Crystal, Symmetry, Method, P(EF) [%]
Cr9Ta4Hf2Ge6, #160, ML-r2SCAN, -35
Fe8Co4Y, #139, ML-r2SCAN, -52
Eu4NaB3N6, #229, ML-r2SCAN, 100
GdSr, #129, ML-r2SCAN, 4